Estimated by a model fitted to DFT

| formula | symmetry | system | method | remark | result |
|---|---|---|---|---|---|
| polar orthorhombic HfO2 | Pca2_1, no. 29 | Al_{Hf}–Be_{Hf} center | ML-HSE06 hybrid DFT | shallow levels aren't counted | transition level above valence band (+1/0) 0.84 eV |
| 4H-SiC | - | N_{Si}–S_{Si} center | ML-HSE06 hybrid DFT | shallow levels aren't counted | transition level above valence band (+1/0) 2.49 eV |
| GaSb-I | - | Na_{Ga}–Mn_{i} center | ML-predicted HSE06 hybrid DFT | shallow levels aren't counted | transition level above valence band (+1/0) 0.02 eV |
| 2H-MoS2 | P63/mmc | Be on Mo's site next to Cl on S's site | ML-estimated HSE06 hybrid DFT | shallow levels aren't counted | transition level above valence band (0/-1) 0.16 eV |
| diamond cubic Si | - | Cl_{Si}–Se_{Si} center | surrogate HSE06 hybrid DFT | shallow levels aren't counted | transition level above valence band (+3/+2) 0.25 eV |
| wurtzite GaN | P63mc | La on Ga's site next to Mg on Ga's site | ML-estimated HSE06 hybrid DFT | shallow levels aren't counted | transition level above valence band (0/-1) 0.8 eV |
| 2H-WSe2 | P6_3/mmc, no. 194 | Fe_{W}–Lu_{W} center | ML-predicted HSE06 hybrid DFT | shallow levels aren't counted | transition level above valence band (+1/0) 0.14 eV |
| β-Ga2O3 | C2/m | Na on Ga's site next to Sn on Ga's site | surrogate HSE06 hybrid DFT | shallow levels aren't counted | transition level above valence band (+1/0) 0.82 eV |
| monoclinic ZrO2 | P21/c | Si on Zr's site next to Zr on O's site | surrogate HSE06 hybrid DFT | shallow levels aren't counted | transition level above valence band (0/-1) 4.69 eV |
| zincblende SiGe | - | Br_{Ge}–Pt_{Si} center, ordered alloy structure | surrogate HSE06 hybrid DFT | shallow levels aren't counted | transition level above valence band (+1/0) 0.76 eV |
| alpha-Al2O3 | - | Li_{Al}–Si_{Al} center | ML-predicted HSE06 hybrid DFT | shallow levels aren't counted | transition level above valence band (+2/+1) 0.41 eV |
| hexagonal La2O3 | P-3m1 | B on La's site next to interstitial C | estimated HSE06 hybrid DFT | shallow levels aren't counted | transition level above valence band (+2/0) 3.24 eV |
| bixbyite In2O3 | - | P_{O}–Ta_{In} center | ML-predicted HSE06 hybrid DFT | shallow levels aren't counted | transition level above valence band (+5/+3) 1.1 eV |
| alpha-BeO | - | Sc_{Be}–Be_{i} center | ML-estimated HSE06 hybrid DFT | shallow levels aren't counted | transition level above valence band (-1/-3) 9.01 eV |
| wurtzite ZnO | P63mc | Cu on Zn's site next to Ti on Zn's site | surrogate HSE06 hybrid DFT | shallow levels aren't counted | transition level above valence band (+2/+1) 1.84 eV |
| ZnTe | F-43m, no. 216 | Co_{i}–Zn_{i} center | surrogate HSE06 hybrid DFT | shallow levels aren't counted | transition level above valence band (0/-1) 2.16 eV |
| h-BN | - | Ca_{B}–Mg_{B} center | surrogate HSE06 hybrid DFT | shallow levels aren't counted | transition level above valence band (+1/0) 1.34 eV |
| wurtzite AlN | P6_3mc, no. 186 | Ge_{Al}–Te_{N} center | estimated HSE06 hybrid DFT | shallow levels aren't counted | transition level above valence band (+2/0) 3.77 eV |
| HfZrO4 | Pc | Ga on Hf's site next to I on O's site, an ordered alloy | ML-HSE06 hybrid DFT | shallow levels aren't counted | transition level above valence band (+2/0) 1.35 eV |